Learned estimates of DFT results for possibly hypothetical materials (not calculations)

[ML-r2SCAN+rVV10] Hf(0001) on Al-ended V2AlC(0001) (211 MAX structure) (remark: this method failed a lab check): work of separation = 3.77 J/m²